Estimates, from a fitted model

For each compound: ML-estimated Young modulus [GPa]; ML-estimated total thermal conductivity [W/(m K)]; ML-estimated volume per atom [Å³]
Ta$_{0.2}$Co$_{0.8}$ intermetallic 251 18 12.17
rhenium iodide Re$_{0.92}$I$_{0.08}$ 362 24 15.66
vanadium tantalum boride V$_{0.4}$Ta$_{0.6}$B$_2$ 562 61 8.47
SiC1.0068F0.0102B0.015 405 130 10.46
HfZrTaTiVC5 437 15 11.31
Zr2CN 424 57 12.38
Ni$_3$Bi intermetallic 129 17 13.88
zirconium molybdenum carbide Zr$_{0.27}$Mo$_{0.73}$C 417 24 10.91